The ML-estimated formation enthalpy of AlSi, for what it's worth, is 0.03 eV/atom.
The ML-estimated formation enthalpy of BaNbBr7, for what it's worth, is -1.45 eV/atom.
The ML-estimated bandgap of As4.38Ru0.62Ge3, for what it's worth, is 1.4 eV.
The ML-estimated bandgap of K2SrGe0.02Si0.98S4, for what it's worth, is 4.2 eV.
The ML-estimated bandgap of Tl2Sn(GeS3)2, for what it's worth, is 1.8 eV.
The ML-estimated bandgap of K2Sm2As2S9, for what it's worth, is 2.2 eV.
The ML-estimated thermal conductivity κ of LaZnSO, for what it's worth, is 1.11 W/(m K).
The ML-estimated bandgap of Cd3PBrO4, for what it's worth, is 3.9 eV.